Machine-learning estimates, not calculations

compound; method; remark; work of separation [J/m²]
CuGaSe2(110) [I-42d]/ScF3(110) [Pm-3m] interface; surrogate r2SCAN+rVV10; -; 0.7
Cd(0001) [P6_3/mmc]/AgAlTe2(101) [I-42d] interface; surrogate r2SCAN+rVV10; this method failed a lab check: work of separation; 0.59
Ba3V2O8(0001) [R-3m]/GaN(11-20) [P6_3mc] interface; surrogate r2SCAN+rVV10; -; 0.72
Mo2N(100) [I4_1/amd]/Sr2NBr(10-14) [R-3m] interface; surrogate r2SCAN+rVV10; this method failed a lab check: work of separation; 1.26